| Formula | Space group | Functional | Interband part of Im ε(ω) at a photon energy of 0.5 eV |
|---|---|---|---|
| TaFe7Pt2 | I4/mmm | ML-r2SCAN | 76 |
| La2PtSi | Amm2 | ML-r2SCAN | 48 |
| Y2Ir3Si | R-3m | ML-r2SCAN | 57 |
| BaPtGa2 | R3m | ML-r2SCAN | 39.7 |
| MoGa | P213 | ML-r2SCAN | 62 |
| Ti3Nb2C4 | C2/m | ML-r2SCAN | 49 |
| TiNiAuCu | F-43m | ML-r2SCAN | 71 |
| ScZn11Si | C2/m | ML-r2SCAN | 75 |
| Ba2YAu3Ge4 | P-4m2 | ML-r2SCAN | 48 |
| Al2Cu3Au | P4/mmm | ML-r2SCAN | 44.4 |
| Mn4HgBAu | P-3m1 | ML-r2SCAN | 56 |
| TaZnNiRu | P21 | ML-r2SCAN | 40.9 |
| MgTi14Al14PtRh2 | Cmmm | ML-r2SCAN | 73 |
| DyRuAl | Pnma | ML-r2SCAN | 62 |
| Sr2CuAsN | P21/m | ML-r2SCAN | 8.9 |
| La3BIr4Pb3 | I4mm | ML-r2SCAN | 39.5 |
| Ni4AgSi2 | R-3m | ML-r2SCAN | 49 |
| Ba2MgZn3Sn4 | Pca21 | ML-r2SCAN | 29.6 |
| Zn2RuGaB | P4/mmm | ML-r2SCAN | 8.7 |
| Mg4AgAu2 | R-3m | ML-r2SCAN | 74 |
| LaHfTlBi3Sb | P4/nmm | ML-r2SCAN+rVV10 | 55 |
| Nb5V3Cr4Rh10 | Cmmm | ML-r2SCAN | 88 |
| Ca4Co7Ge5Ru3 | R3m | ML-r2SCAN | 41.9 |
| Ru4IrGa5 | P4/mmm | ML-r2SCAN | 41.6 |